Estimates for ideal, clean interfaces

formula; method; remark; interfacial work of separation [J m-2]
NbAs2(20-1) on top of BiO2(11-1); estimated r2SCAN+rVV10; this method failed a lab check: work of separation; 1.49
Im-3m Mo(100) on I4/mcm V5Si3(100); estimated r2SCAN+rVV10; -; 5.08
Fm-3m Ir(111) on P21/c HfO2(111); estimated r2SCAN+rVV10; this method failed a lab check: work of separation; 1.44
CoPt(001) on top of Na3OCl(100); estimated r2SCAN+rVV10; this method failed a lab check: work of separation; 1.31
Nb3Au(111) on top of CoSi2(111); estimated r2SCAN+rVV10; -; 4.16
Al3Sc(111) on TaC(001) (rock salt structure); estimated r2SCAN+rVV10; this method has passed no lab check, and failed one on pairs that react; 1.94
F-43m CuBr(110) on Pm-3m RbGeI3(110); estimated r2SCAN+rVV10; -; 0.23
NbAs2(001) on top of RhF3(01-12); estimated r2SCAN+rVV10; this method failed a lab check: work of separation; 3
Pm-3m Ba3SnO(110) on Pm-3m MgPd(110); estimated r2SCAN+rVV10; -; 1.01
PbSe(111) on top of CaWO4(001); estimated r2SCAN+rVV10; -; 0.31
Pr2O2Se(0001) on top of BaGeF6(11-20); estimated r2SCAN+rVV10; -; 0.71
MgB2(10-11) on top of AlAs(110); estimated r2SCAN+rVV10; this method failed a lab check: work of separation; 1.32
YB6(111) on top of Mg(0001); estimated r2SCAN+rVV10; -; 1.17
BaAgP(0001) on top of BaS(100); estimated r2SCAN+rVV10; -; 0.43
cubic CdS(100) on top of RuS2(100); estimated r2SCAN+rVV10; -; 1.07
R-3m MoB2(10-14) on I4/mmm TaNi2(112); estimated r2SCAN+rVV10; -; 4.55